Formula  Space group  Case  Functional  Remark  Result
Ca₅Si₆  P1̄, No. 2  (101) surface plane  ML-r²SCAN  -  specific surface energy 0.8 J/m2
GePaRu₄Sn  P3̄c1, No. 165  Sn/Ru site exchange, charge: 0  ML-r²SCAN  -  close anti-site pair energy 1.9 eV
austenitic GaMnNi₂  -  -  ML-GGA-PBEsol  -  bulk resistivity at room temperature 9 μΩ-cm
1L-Bi₂Se₃ in contact with Co(0001)  -  -  ML-r²SCAN+rVV10  -  unrelaxed work of separation W_sep 1.9 J/m2
amorphous Zr–Ga–P (39 at.% Zr, 33 at.% Ga and 28 at.% P)  -  -  ML-r²SCAN  a learned potential made the glass; the modulus is about 15% above a fully relaxed glass's  Young's modulus 117 GPa
amorphous Sb–Te–Se (8 at.% Sb, 57 at.% Te and 35 at.% Se)  -  -  ML-r²SCAN+rVV10  a learned potential made the glass  Young's modulus 18 GPa
Ca₃MoO₅  P1, No. 1  -  ML-HSE06+D3  -  predicted band-gap energy 1.8 eV
a-SiO₂/a-HfO₂ interface with Pr–Sn oxide interlayer (cation ratio 75:25)  -  -  ML-r²SCAN  a learned potential made the glass; this method failed a lab check; the HfO2 is largely crystalline  threshold-voltage change (ΔV_TH) -0.49 V
B₂Ca₅Hf₂N₈  C2/c, No. 15  (110) surface plane  ML-r²SCAN  -  specific surface energy 1.1 J/m2
amorphous Si–Sb–Te–Se (17 at.% Si, 14 at.% Sb, 45 at.% Te and 24 at.% Se)  -  -  ML-HSE  a learned potential made the glass  predicted bandgap without tail states 1.8 eV
MgS₂Zn  P4̄m2, No. 115  -  ML-r²SCAN+rVV10  -  average linear thermal expansion coefficient at room temperature 6 ×10⁻⁶ K⁻¹
MgO₂Rb₂  Ibam, No. 72  (121) surface plane  ML-r²SCAN+rVV10  -  specific surface energy 0.6 J/m2
β-Ga₂O₃/β-Al₀.₅In₀.₅GaO₃ heterojunction, (2̄01) orientation, at the in-plane lattice constant of β-Al₀.₅Ga₁.₅O₃  -  -  an ML model of a dielectric-dependent hybrid + spin-orbit coupling  this method failed a lab check  conduction band offset ΔE_c (positive if lower in β-Ga₂O₃) 0.0 eV
O₅Sr₂Te  Cmcm, No. 63  (100) surface plane, from the bulk band edges  ML-HSE  -  valence band maximum below the vacuum level 5.8 eV
SrCu(SO4)2  C2/m  -  ML-r²SCAN  -  average electron effective mass 18 m0
C₅HfMgZr₅  P4/nmm, No. 129  neutral Mg monovacancy (V_Mg), Mg-rich conditions  ML-r²SCAN  -  formation energy E_f 1.7 eV
Cr₈Cu₃MgSe₁₆  R3m, No. 160  -  ML-r²SCAN  -  B_0 77 GPa
O₄PbZn₂  I4₁/amd, No. 141  -  ML-r²SCAN  -  optical permittivity ε_opt 5.6
SrCu₃I₂(OH)₆ in bilayer form  -  -  ML-r²SCAN+rVV10  this method failed a lab check  work of adhesion (W_ad) 0.62 J/m2
AlOsTi₂  Pmma, No. 51  -  ML-r²SCAN  -  Drude plasma energy ħΩ_p 2.8 eV
amorphous aluminum hafnium oxynitride (Al₀.₉₃Hf₀.₀₇O₁.₁₇₄N₀.₂₄₁)  -  -  ML-r²SCAN with HSE06's shift  a learned potential made the glass; this method failed a lab check  predicted Tauc optical gap 5.0 eV
SiTi deposited on a-HfO₂  -  -  ML-r²SCAN  a learned potential made the glass; this method failed a lab check  Φ_m,eff 3.7 eV
InPd deposited on a-HfO₂  -  -  ML-r²SCAN  a learned potential made the glass; this method failed a lab check  Φ_m,eff 4.2 eV
CaB2O4  R3c  -  ML-r²SCAN  -  optical permittivity ε_opt 2.6